Machine-learning estimates, not calculations

Task: estimate the ML-predicted r2SCAN+rVV10 result for tetragonal RuO2(110) on monoclinic TiO(20-1).
Answer: work of separation 3.87 J/m²

Task: estimate the ML-predicted r2SCAN+rVV10 result for orthorhombic BeO2H2(011) on cubic CaS(100).
Answer: work of separation 0.38 J/m²